Machine-learning estimates for possibly hypothetical materials (not calculations)

Compound  Symmetry  Theory  Result
KAgMnTe2  I-4m2  ML-r²SCAN  hole eff. mass 0.73 m_e
InY3Rb4Se8  R-3m, rhombohedral  ML-r²SCAN  hole eff. mass 0.94 m_e
VKO2F2  P2_1/m, monoclinic  ML-r²SCAN  hole eff. mass 4.1 m_e
GaInF6  R-3, rhombohedral  ML-r²SCAN  hole eff. mass 7.0 m_e
(NH4)2C2S4·H2S  P2_12_12, orthorhombic  ML-r2SCAN+rVV10  hole eff. mass 4.3 m_e
Ti3Cr2La2Mn3O15  Cmmm, orthorhombic  ML-r2SCAN+U  hole eff. mass 4.8 m_e
SrC2O4·H2O  P-1  ML-r²SCAN  hole eff. mass 7.1 m_e
Na3Ba2UO6  C2/m  ML-r2SCAN+U  hole eff. mass 39 m_e
Na2ZnCl2F2  I4/mmm  ML-r2SCAN+rVV10  hole eff. mass 2.22 m_e
Al2SiO5  Pnnm, orthorhombic  ML-r2SCAN, averaged at 300 K, over all directions  ⟨m_h*⟩ 3.6 m_e
AuO2F2  C2/m, monoclinic  ML-r2SCAN+rVV10  hole eff. mass 5.7 m_e
SnMnF6  P-1  ML-r2SCAN+rVV10  hole eff. mass 6.4 m_e
Zn2CeCdS5  Cmc21  ML-r²SCAN  hole eff. mass 1.41 m_e
MnGeF8  C2/m, monoclinic  ML-r2SCAN+rVV10  hole eff. mass 14.0 m_e
AgInZrSe3  Cmcm  ML-r2SCAN+rVV10  hole eff. mass 0.42 m_e
La3AuGeSe7  P63  ML-r2SCAN+rVV10  hole eff. mass 1.11 m_e
Na7BaSbP9  Pbcm, orthorhombic  ML-r²SCAN  hole eff. mass 2.13 m_e
AlSrCsSe3  Cmcm, orthorhombic  ML-r2SCAN+rVV10  hole eff. mass 1.24 m_e
InLaO6  P-31m, trigonal  ML-r2SCAN+U+rVV10  hole eff. mass 3.23 m_e
GaHgFrF6  Imma, orthorhombic  ML-r2SCAN+U  hole eff. mass 3.24 m_e
K5HCl4  P1, triclinic  ML-r2SCAN+rVV10  hole eff. mass 15.3 m_e
Zn3Au6As4S12  P-1, triclinic  ML-r²SCAN  hole eff. mass 1.09 m_e
CuErCaSe3  Cmcm, orthorhombic  ML-r2SCAN+rVV10  hole eff. mass 0.83 m_e
Cr2Cu3CaSb2O12  Pn-3, cubic  ML-r2SCAN+U  hole eff. mass 4.8 m_e